These calculated values have been blurred a little, so none is exact

β-Ga2O3 (space group C2/m), Si on Ga's site next to a vacancy of O by approximate HSE06 (remark: Si_Ga–v_O(+3) has rearranged away from the named sites) => pairing energy for Fermi level at the host's own trapped hole's level (energy released on pairing) -0.45 eV